A fitted model's guesses for possibly hypothetical materials:

Calculations on AgZn2GaS4 (I-42m) with ML-r2SCANh yield an ε(0) of 8.4.

Calculations on monoclinic PS2SbSe (P2_1/c, monoclinic) with ML-r2SCAN and HSE06 yield an ε(0) of 14.1.

With ML-HSEsol, we obtain for orthorhombic S3Y2 (Cmc2_1, orthorhombic) an ε(0) of 15.4.

With ML-r2SCAN and HSE06, we obtain for monoclinic Ag2O7Se2 (C2/m, monoclinic) an ε(0) of 8.7.

Calculations on monoclinic Ag2SbSe4Y (P2/m, monoclinic) with ML-r2SCAN+rVV10 yield an ε(0) of 86.

With ML-r2SCAN+U and HSE06, we obtain for rhombohedral Co2CrGa3O8 (R-3m, rhombohedral) an ε(0) of 10.0.

With ML-r²SCAN, we obtain for tetragonal MgMn3Se4 (I-42m, tetragonal) an ε(0) of 7.8.

Calculations on rhombohedral Bi2S3 (R-3m, rhombohedral) with ML-r2SCAN and r2SCAN+rVV10 yield an ε(0) of 57.0.

With ML-r²SCAN, we obtain for monoclinic Ba2F5O3PZn (P2/c, monoclinic) an ε(0) of 9.6.

Calculations on triclinic AsClF3Rb (P-1, triclinic) with ML-r²SCAN yield an ε(0) of 6.14.

With ML-r2SCAN and r2SCAN+rVV10, we obtain for triclinic YHg2H17C24N6Cl6 (P-1, triclinic) an ε(0) of 5.28.

Calculations on monoclinic HO2Y with ML-HSE yield an ε(0) of 13.7.

Calculations on tetragonal CaGa2MnRb2Te6 (I4/mcm, tetragonal) with ML-r2SCAN+rVV10 yield an ε(0) of 11.3.

With ML-r2SCAN and r2SCAN+rVV10, we obtain for tetragonal GeMg7P2Sb28Sn14Zn7 (I-4, tetragonal) an ε(0) of 16.3.

With ML-r2SCANh, we obtain for trigonal Al4Ga2Se9 (P31m, trigonal) an ε(0) of 10.5.

Calculations on triclinic AgO5TiV (P-1, triclinic) with ML-r²SCAN yield an ε(0) of 28.6.

Calculations on triclinic HgK2S4Sn (P-1, triclinic) with ML-r2SCAN and r2SCAN+rVV10 yield an ε(0) of 10.3.

With ML-r²SCAN, we obtain for tetragonal Ca3Lu2O5Te (P4/mmm, tetragonal) an ε(0) of 19.7.

With ML-r²SCAN, we obtain for monoclinic AlBCsHO9P2 (P2_1/c, monoclinic) an ε(0) of 5.82.

With ML-r²SCAN, we obtain for monoclinic As4Ga28S36Se7 (C2/m, monoclinic) an ε(0) of 9.8.

Calculations on trigonal Au7ClP10 (P-31m, trigonal) with ML-r²SCAN yield an ε(0) of 15.7.

With ML-r2SCANh, we obtain for tetragonal Ca2GaLu3O12Si2 (I4_1/acd, tetragonal) an ε(0) of 11.7.

With ML-r2SCAN+rVV10 and HSE06, we obtain for MnInAlS4 (I-4) an ε(0) of 7.7.

With ML-r2SCAN and r2SCAN+rVV10, we obtain for monoclinic K2C6O4Br2·2H2O (P2_1/c, monoclinic) an ε(0) of 5.84.